Predictions of a model fitted to DFT (not simulated directly).

Compound & Space group & Method & States at Fermi level with spin-orbit coupling [per eV per atom] \\
\hline
Sc4AuSnC2 & P-6m2 & ML-r²SCAN & 0.36 \\
RbLa15Ge6Te12 & P-31m & ML-r²SCAN & 0.18 \\
Mg2GaPt9 & Cm & ML-r²SCAN & 0.7 \\
MoMnGaC & P-3m1 & ML-r²SCAN & 0.37 \\
Cu2PaWO6 & Fm-3m & ML-r²SCAN & 0.29 \\
SrIrGa4Si2 & P4/mmm & ML-r²SCAN & 0.25 \\
YbMg2IrH8 & P-3m1 & ML-r²SCAN & 0.25 \\
Nb3Ru8Ir & R3m & ML-r²SCAN & 1.0 \\
La2Ir4ZnAu3 & P-4m2 & ML-r²SCAN & 0.55 \\
Li5Sr3Cd2 & Cmmm & ML-r2SCAN+rVV10 & 0.7 \\
BaIr2SiP & I4mm & ML-r²SCAN & 0.34 \\
Ti6Ga4Cu5NiRh6 & P-3m1 & ML-r²SCAN & 0.52 \\